These calculated values have been blurred a little, so none is exact.

We consider Al- or Ga-site Mn at the Al0.25Ga0.75N-on-GaN(0001) interface (2.85×10¹⁴ atoms/cm²), for which the approximate r²SCAN change in the band discontinuities ΔE_v and ΔE_c (Al0.25Ga0.75N minus GaN) is about 0.1 eV.
The approximate r²SCAN data give the change in the band discontinuities ΔE_v and ΔE_c (AlAs minus GaAs) for interfacial As-site Sb in the AlAs/GaAs(001) heterostructure (1.56×10¹⁴ atoms/cm²) as -0.02 eV.
The approximate HSE06 functional places the shift in band alignment of Si0.75Ge0.25 with respect to silicon for Pb replacing Ge or Si at the interface between Si0.75Ge0.25 and the Si(001) substrate (1.69×10¹⁴ atoms/cm²) (remark: the alloy is an ordered stand-in) at about 0.0 eV.
For the O interstitial at the interface between Ge and the Si(001) substrate (1.69×10¹⁴ atoms/cm²) (remark: a nearly equal site gives another shift), the approximate HSE06 band offset shift (Ge − Si) is about 0.06 eV.
Modelling scandium incorporated on aluminum, gallium or indium sites at the interface between In0.5Al0.5As and the In0.5Ga0.5As(001) substrate (0.72×10¹⁴ atoms/cm²) with approximate r²SCAN, one finds that the change in the band discontinuities ΔE_v and ΔE_c (In0.5Al0.5As minus In0.5Ga0.5As) is 0.00 eV.
Approximate r²SCAN | Al- or Ga-site B at the Al0.5Ga0.5As-on-GaAs(001) interface (1.56×10¹⁴ atoms/cm²) | change in the band discontinuities ΔE_v and ΔE_c (Al0.5Ga0.5As minus GaAs) | 0.01 eV
For reference, the approximate r²SCAN shift in band alignment of GaP with respect to silicon for Ge in place of Si at the interface of GaP on Si(001) (1.69×10¹⁴ per cm²) is about -0.03 eV.
